Machine-learning estimates, not calculations

Crystal  Theory  Remark  Result
rock-salt NdS(100) grown on cubic CoSi(100)  surrogate r²SCAN+rVV10  -  work of interfacial separation 2.01 J m⁻²
Ibam V6Si5(011) on P63/mmc Ti2InN(10-10)  surrogate r²SCAN+rVV10  -  work of interfacial separation 1.99 J m⁻²
I4/mmm TiAl3(101) on F-43m NbRuSb(110)  surrogate r²SCAN+rVV10  this method failed a lab check: work of separation  work of interfacial separation 2.95 J m⁻²
Fm-3m RbCl(110) on F-43m VFeSb(110)  surrogate r²SCAN+rVV10  -  work of interfacial separation 0.51 J m⁻²
rhombohedral Y₂C(0001) grown on cubic LiZn(111)  surrogate r²SCAN+rVV10  -  work of interfacial separation 1.32 J m⁻²
tetragonal Ba₂ZnN₂(001) grown on trigonal Te(101̄0)  surrogate r²SCAN+rVV10  -  work of interfacial separation 0.66 J m⁻²
tetragonal TiAl(101) grown on α-Pt₂Si(100)  surrogate r²SCAN+rVV10  -  work of interfacial separation 3.58 J m⁻²
SrHfO₃(001) with a K(110) overlayer  surrogate r²SCAN+rVV10  this method failed a lab check: a work of adhesion's change between two substrates  work of separation (WoS) 0.57 J m⁻²
N-terminated MoN(112̄0) with a Nb(110) overlayer  surrogate r²SCAN+rVV10  this method has passed no lab check, and failed one on pairs that react  work of separation (WoS) 3.98 J m⁻²
rhombohedral La₄Ti₃O₁₂(0001) grown on orthorhombic BeSiN₂(100)  surrogate r²SCAN+rVV10  -  work of interfacial separation 2.8 J m⁻²
hexagonal TaB₂(101̄1) grown on orthorhombic Cu₂GeTe₃(010)  surrogate r²SCAN+rVV10  -  work of interfacial separation 1.36 J m⁻²
Pnma NiSi(111) on P42/mnm SnO2(101)  surrogate r²SCAN+rVV10  this method failed a lab check: work of separation  work of interfacial separation 2.39 J m⁻²
P42/mnm MoO2(100) on I41md TaAs(101)  surrogate r²SCAN+rVV10  -  work of interfacial separation 1.47 J m⁻²
Pnma Cs2S(100) on R-3m RbSmO2(10-14)  surrogate r²SCAN+rVV10  -  work of interfacial separation 0.24 J m⁻²
R-3m Ti5Al2C3(0001) on I41/amd TiO2(112)  surrogate r²SCAN+rVV10  this method failed a lab check: work of separation  work of interfacial separation 2.93 J m⁻²
monoclinic YTaO₄(010) grown on hexagonal Al₅C₃N(0001)  surrogate r²SCAN+rVV10  -  work of interfacial separation 0.72 J m⁻²
orthorhombic Cu₂SnTe₃(101) grown on trigonal PtSe₂(0001)  surrogate r²SCAN+rVV10  -  work of interfacial separation 0.46 J m⁻²
In(101) on Zr-ended SrZrO3(101) (orthorhombic perovskite structure)  surrogate r²SCAN+rVV10  this method failed a lab check: a work of adhesion's change between two substrates  work of separation (WoS) 0.72 J m⁻²
orthorhombic GeSe(100) grown on orthorhombic CaSO₄(100)  surrogate r²SCAN+rVV10  -  work of interfacial separation 0.25 J m⁻²
orthorhombic Nb₃B₄(001) grown on hexagonal Hf₅Si₃(101̄0)  surrogate r²SCAN+rVV10  -  work of interfacial separation 4.51 J m⁻²
chalcopyrite CuBS₂(110) grown on cubic BaS(100)  surrogate r²SCAN+rVV10  -  work of interfacial separation 0.54 J m⁻²
Mo₂C(111) with an Ir(111) overlayer  surrogate r²SCAN+rVV10  this method has passed no lab check, and failed one on pairs that react  work of separation (WoS) 4.17 J m⁻²
hexagonal Cd(101̄0) grown on tetragonal Cu₂CdSiTe₄(103)  surrogate r²SCAN+rVV10  this method failed a lab check: work of separation  work of interfacial separation 0.74 J m⁻²
Fm-3m PbTe(100) on Fm-3m CeO2(111)  surrogate r²SCAN+rVV10  -  work of interfacial separation 0.57 J m⁻²